Predictions of a model fitted to DFT (not simulated directly).

tetragonal InGa2AlSb4 (P-42m, No. 111) / ML-DFT (r2SCAN) / r2SCAN high-frequency relative permittivity 14.0
trigonal Bi3ScSi6O18 (P3, No. 143) / ML-DFT (r2SCAN) / r2SCAN high-frequency relative permittivity 3.38
orthorhombic CdFeF5·2H2O (Imma, No. 74) / ML-r²SCAN+U and HSE06 / high-frequency dielectric constant 2.29
SmEr3S6 (P21/m) / ML-HSE06, on the structure from r²SCAN+rVV10 / ion-clamped dielectric constant from the HSE06 hybrid functional 6.09
orthorhombic TbDyB6O12 (Cmc21, No. 36) / ML-HSE06, on the structure from r²SCAN+rVV10 / ion-clamped dielectric constant from the HSE06 hybrid functional 3.18
rhombohedral strontium fluorosilicate (SrSiF6) (R-3m, No. 166) / ML-DFT (r2SCAN) / r2SCAN high-frequency relative permittivity 2.15
CaFe2O4-type BaGd2O4 / ML-DFT-PBEsol / high-frequency dielectric constant 4.63
orthorhombic SrTi(PO4)2 (Cmm2, No. 35) / ML-DFT (r2SCAN) / high-frequency dielectric constant 3.26
Hf3SnPt2O12 (P2) / ML-r²SCAN+U and HSE06 / high-frequency dielectric constant 5.01
monoclinic SrSc2Se2S2 (Cm, No. 8) / ML-hybrid DFT (HSE06) / high-frequency dielectric constant 6.27
monoclinic lithium magnesium borate (LiMgBO3) (P21/c, No. 14) / ML-PBE0 / high-frequency dielectric constant 2.55
monoclinic RbTlSc4Ta2W4O24 (C2, No. 5) / ML-PBE0 / high-frequency dielectric constant 3.73
orthorhombic Ag2ThF6 (Immm, No. 71) / ML-hybrid DFT (HSE06) / high-frequency dielectric constant 2.60
orthorhombic Ba2Ag2HfS5 (Pbcn, No. 60) / ML-hybrid DFT (HSE06) / high-frequency dielectric constant 6.20
rhombohedral CrBi12WO24 (R-3, No. 148) / ML-hybrid DFT (HSE06) / high-frequency dielectric constant 6.19
trigonal barium orthoarsenate (Ba3(AsO4)2) (P-3m1, No. 164) / ML-DFT (r2SCAN) / high-frequency dielectric constant 3.21
orthorhombic Cs2CeBr2Cl4 (Ama2, No. 40) / ML-DFT (r2SCAN) / r2SCAN high-frequency relative permittivity 3.08
tetragonal Cs4(OCN)Cl3 (I4mm, No. 107) / ML-DFT (r2SCAN) / high-frequency dielectric constant 2.44
triclinic NaBa3IrO6 (P-1, No. 2) / ML-DFT (r2SCAN) / r2SCAN high-frequency relative permittivity 5.34
rhombohedral Lu3AlO6 (R-3, No. 148) / ML-hybrid DFT (HSE06) / high-frequency dielectric constant 3.54
triclinic CoSiCl6 (P-1, No. 2) / ML-r²SCAN+U and HSE06 / high-frequency dielectric constant 3.09
orthorhombic ordered Ga0.75In0.25P (Pmn21, No. 31) / ML-HSEsol / high-frequency dielectric constant 9.1
monoclinic Rb2Ge2S5 (C2/c, No. 15) / ML-r²SCAN and r²SCAN+rVV10 / high-frequency dielectric constant 3.84
orthorhombic Cu2CdGeSe2S2 (Pmn21, No. 31) / ML-DFT (r2SCAN) / r2SCAN high-frequency relative permittivity 9.0